Estimates, from a fitted model

ML-estimated bandgap [eV]:
Nb2CaP2O11 is 3.5
GaTe0.96S0.04 is 1.7
BeFe2O4 is 2.0
TbB66 is 0.9
Tl2MnS2 is 1.5
CsGdZnTe2.88S0.12 is 2.1
SrRb4Ge3Se9 is 2.2
ZnGdRbS3 is 3.6
Hg0.89Ba0.11Se is 0.9
C1.2Ir4.8In32S21 is 1.4
Fe0.94In0.06Cl2 is 3.7
Cs2Ge2PdSe6 is 1.6
AgRb3Si3Se8 [No. 125] is 2.4
BiOBr0.09I0.91 is 1.7
Sn0.96Co0.0095Cu0.0005Mo0.03O2 [No. 136] is 3.6
AgBaPrSe3 is 2.1
EuBiW1.9Mo0.1O9 is 3.6
La0.94Gd0.06RhO3 is 1.4
BiErO4 is 2.5
Hg3Nd2Se2Cl8 is 3.4
KBiP0.4Pt1.6S6 [P21] is 1.5
Ru0.85Rh0.15S2 is 1.2
MoBe2SrN4 is 2.5
AlSb0.01P0.99 is 2.4
Yb5CuTbO10 is 3.3
Sn0.21Ge0.79Se is 1.0
SrLi2Se4Sn is 2.2
Cs2NaVBr6 is 2.2
NdBe0.1Zn0.9AsO is 1.8
CdSi0.4Sn0.6As2 is 0.69
RhCuTiS4 is 0.44
Nb2Rb3AsS11 is 2.0